Estimated by a model fitted to DFT

[ML-predicted r2SCAN+rVV10] cubic LaMg2 (111) on a cubic TaN (100) substrate: work of separation = 2.09 J m-2
[ML-predicted r2SCAN+rVV10] Cmcm TlI(001) on Pca21 HfO2(110): work of separation = 0.72 J m-2
[ML-predicted r2SCAN+rVV10] anti-ThCr2Si2-type La2BiO2 (101) on a cubic FeCo (110) substrate: work of separation = 2.09 J m-2
[ML-predicted r2SCAN+rVV10] cubic PbS (111) on a cubic GaSb (111)A substrate: work of separation = 0.65 J m-2
[ML-predicted r2SCAN+rVV10] orthorhombic SiSe2 (010) on an orthorhombic BaTiO3 (010) substrate: work of separation = 0.29 J m-2
[ML-predicted r2SCAN+rVV10] I4/mcm Mo5Ge3(101) on P63/mmc MoSe2(0001) (remark: this method failed a lab check: work of separation): work of separation = 0.93 J m-2
[ML-predicted r2SCAN+rVV10] wurtzite-derived Mg2PN3 (100) on a hexagonal BaAgP (10-12) substrate: work of separation = 0.92 J m-2
[ML-predicted r2SCAN+rVV10] FeB-type ZrGe (110) on an AuCu3-type TmIn3 (110) substrate: work of separation = 1.96 J m-2
[ML-predicted r2SCAN+rVV10] Y(0001) on PdSi(111) (MnP structure) (remark: this method has passed no lab check, and failed one on pairs that react): work of separation = 3.34 J m-2
[ML-predicted r2SCAN+rVV10] I4/mmm In(110) on Pnnm CaBr2(010) (remark: this method failed a lab check: work of separation): work of separation = 0.21 J m-2
[ML-predicted r2SCAN+rVV10] orthorhombic RuSb2 (110) on a rhombohedral LaAlO3 (11-20) substrate: work of separation = 0.67 J m-2
[ML-predicted r2SCAN+rVV10] R-3m TlBiTe2(0001) on R-3c Al2O3(0001): work of separation = 0.68 J m-2
[ML-predicted r2SCAN+rVV10] ZrSi2-type HfGe2 (010) on a trigonal Ta2C (0001) substrate: work of separation = 4.45 J m-2
[ML-predicted r2SCAN+rVV10] trigonal GaPO4 (0001) on a rhombohedral NaBiO3 (0001) substrate: work of separation = 0.51 J m-2
[ML-predicted r2SCAN+rVV10] Ni (001)/MoO2 (010) (remark: this method has passed no lab check, and failed one on pairs that react): work of separation = 2.2 J m-2
[ML-predicted r2SCAN+rVV10] Pnma TiB(001) on P63/mmc Hf(10-11): work of separation = 5.33 J m-2